Compound; Space group; Functional; Result
Ta₁₁Ir₄ (001) surface; P4₂/mnm; ML-r2SCAN; DFT-r2SCAN adsorption energy of atomic fluorine -2.5 eV
FrK₄Cu₂Te₂; Pnma; ML-r2SCAN; formation energy per atom -0.6 eV/atom